{"formula": "SnFeAs", "sg": "P2/m, no. 10", "xc": "ML-r²SCAN+rVV10", "daylight transmittance of a 10 nm film [%]": 19.8}